Machine-learning estimates, not calculations

With estimated r2SCAN+rVV10, we obtain for P4/mmm NbIr(100) on top of R-3m PdCoO2(01-12) an interfacial work of separation of 4 J m⁻².
Calculations on Fm-3m ThN(100) on Fm-3m NbC(100) with estimated r2SCAN+rVV10 yield an interfacial work of separation of 2.2 J m⁻².
Calculations on P6_3/mmc V2AlC(0001) on top of Fd-3m Ge(111) with estimated r2SCAN+rVV10 (remark: this method failed a lab check: work of separation) yield an interfacial work of separation of 3.4 J m⁻².
Calculations on Cmcm Zr3AlN(021) on top of Imma BaAg2(011) with estimated r2SCAN+rVV10 yield an interfacial work of separation of 1.8 J m⁻².
With estimated r2SCAN+rVV10, we obtain for Fm-3m BaO(100) on top of R-3 La4Ti3O12(01-12) an interfacial work of separation of 1 J m⁻².
Calculations on Fm-3m Pt(110) on top of I4_1md NbP(101) with estimated r2SCAN+rVV10 yield an interfacial work of separation of 4.3 J m⁻².
With estimated r2SCAN+rVV10, we obtain for C2/c Nb2O5(111) on top of R-3m RbTbSe2(10-14) an interfacial work of separation of 0.7 J m⁻².
Calculations on Pm-3m ScPt3(100) on top of Pm-3m Ba3SnO(110) with estimated r2SCAN+rVV10 yield an interfacial work of separation of 1.6 J m⁻².
Calculations on Fd-3m LuIr2(111) on top of C2/c ZnSiO3(100) with estimated r2SCAN+rVV10 (remark: this method failed a lab check: work of separation) yield an interfacial work of separation of 3.4 J m⁻².
Calculations on P-62m Pd2Si(0001) on top of Pm-3m MgPd(110) with estimated r2SCAN+rVV10 yield an interfacial work of separation of 2.7 J m⁻².
Calculations on P3_121 GaAsO4(0001) on top of R-3m Ba3As2O8(0001) with estimated r2SCAN+rVV10 yield an interfacial work of separation of 1.2 J m⁻².
With estimated r2SCAN+rVV10, we obtain for Fm-3m TiC(100) on Pnnm CaBr2(010) (remark: this method failed a lab check: work of separation) an interfacial work of separation of 0.3 J m⁻².
Calculations on Fddd TiSi2(010) on Pm-3m ScPd3(111) with estimated r2SCAN+rVV10 yield an interfacial work of separation of 3.3 J m⁻².
Calculations on P6/mmm ThIr5(10-10) on R-3m NaInS2(10-14) with estimated r2SCAN+rVV10 (remark: this method failed a lab check: work of separation) yield an interfacial work of separation of 1.9 J m⁻².
Calculations on P-3m1 Ni2In3(0001) on top of Fm-3m Na2O(111) with estimated r2SCAN+rVV10 (remark: this method failed a lab check: work of separation) yield an interfacial work of separation of 0.5 J m⁻².
Calculations on I4_1/amd YSi2(001) on top of R-3m CdCl2(0001) with estimated r2SCAN+rVV10 (remark: this method failed a lab check: work of separation) yield an interfacial work of separation of 0.3 J m⁻².